Approximate values: calculated results with some random noise added.

In the approximate r2SCAN+rVV10 with HSE06 band edges description of R-3 In6WO12(0001) on Fm-3m Mg2Sn(111), the E_c(film) - E_c(substrate) is -0.8 eV.
Method: approximate r2SCAN+rVV10 with HSE06 band edges; property: E_c(film) - E_c(substrate); structure: SiC2N4(110) on top of K3AuO(110); value: about 1.12 eV.
The predicted E_c(film) - E_c(substrate) for ZnO(0001)A on top of cubic C(111), using approximate r2SCAN+rVV10 with HSE06 band edges, is -2.38 eV.
If approximate r2SCAN+rVV10 with HSE06 band edges is used for P31c Si3N4(10-10) on F-43m CdTe(110), the resulting E_c(film) - E_c(substrate) is about 3.58 eV.
The E_c(film) - E_c(substrate) that approximate r2SCAN+rVV10 with HSE06 band edges assigns to RuSb2(110) on top of GaP(110) is -1.00 eV.
Our approximate r2SCAN+rVV10 with HSE06 band edges estimate of the E_c(film) - E_c(substrate) for Pnnm FeAs2(101) on F-43m InP(100) is about 0.09 eV.
If approximate r2SCAN+rVV10 with HSE06 band edges is used for BaTe3(001) on top of CdSnP2(100), the resulting E_c(film) - E_c(substrate) is about -0.29 eV.
The approximate r2SCAN+rVV10 with HSE06 band edges prediction for the E_c(film) - E_c(substrate) of AlGa3N4(010) [wurtzite (11-20)] on top of LaInO3(110) is about 0.56 eV.
For the E_c(film) - E_c(substrate) for PdSe(001) on top of Sr3As4(110), the approximate r2SCAN+rVV10 with HSE06 band edges value is about -0.45 eV.
